Estimates, from a fitted model

For each compound: ML-estimated enthalpy of formation [eV atom⁻¹]; ML-estimated melting point T_m [K]; ML-estimated nanoindentation hardness [GPa]
Li3InN2 (No. 136): -0.50, 1270, 6.2
MnI: -0.51, 1034, 1.05
HfIr2Si: -1.0, 2457, 10.5
In13Rh: -0.11, 510, 1.06
Tl5Se5Cl: -0.39, 646, 0.429
AlTe3: -0.38, 924, 0.92
Nd5Mg24: -0.09, 978, 1.66
Ir6Pt: 0.03, 2428, 1.72
NaH2IO2 (No. 29): -1.1, 525, 1.07
Rb3NaW2O8: -2.3, 1122, 2.02
iron(III) iodide (FeI3): -0.30, 619, 0.91
SnIn2: -0.04, 372, 0.57
CeClN: -2.2, 1612, 4.72
K4Pd2Cl9: -1.6, 702, 0.79
SrTe2S2: -0.9, 983, 1.45
Fe1.96Ga1.04O4: -1.8, 1720, 8.3
DyNbCo4B2Ru2: -0.37, 1707, 10.4
copper(II) phosphide (Cu3P2): -0.14, 1068, 3.42
MgAs2O6: -1.9, 1423, 8.2
Sr3Ge3Cl2: -1.4, 1258, 2.32
Rh5Ge3: -0.52, 1618, 6.3
TaH5: 0.09, 499, 2.96
Na3CeF7: -3.5, 934, 2.17
Ni2O: -0.62, 1466, 4.52
BaCu3 (No. 140): -0.03, 1026, 2.65
BaSiBr6: -1.6, 672, 0.85
Na3MoN3: -0.47, 1033, 3.21
ErBrO: -3.3, 1697, 2.72
Pd2O (Pn-3m): -0.31, 1450, 3.01
SnRu: -0.19, 1770, 6.2
B4WO7: -2.4, 1350, 17.7
NaCo(CrO4)2: -1.7, 1003, 4.62